Surrogate-model predictions for known or invented materials

Th3MnSi5 (P6/mmm), neutral Mn vacancy, Mn-rich by ML-DFT (r2SCAN) → formation energy E_f 0.64 eV
CrSi4O11 (P2_1/m, No. 11) by ML-hybrid DFT (HSE06) → predicted band gap 3.31 eV